Rough figures, taken from calculations and perturbed at random

With approximate HSE06, we obtain for the Ca_Hf substitutional defect and a single Ta atom replacing Hf on neighbouring sites in monoclinic HfO2 a transition level above valence band (-1/-2) of 4.66 eV.